Estimates, from a fitted model

Each compound, then its ML-estimated enthalpy of formation [eV/atom]
Si3Tm2O9 -3.5
Te₆I₂O₁₁ (Cmcm) -1.0
GdSCl -2.5
Li₃Sn₂N₃O₁₀ -1.1
AlSb₂Tb -0.73
TaPd₈ -0.28
CuBiSe₂ -0.31
TiAl₀.₉₁₁₈Pd₀.₀₅₈₂ -0.42
Zn₃Sn₄ (C2/m) -0.04
Rb₄MgBr₆ -2.0
In3Sb (P4/mmm) -0.06
MgAl₂Ni -0.38
SbIO -0.9
SiBi 0.04
Mg₁₂Ge₂PtO₁₈ -2.7
OsAl₀.₈Ge₀.₂ (Pm3̄m) -0.39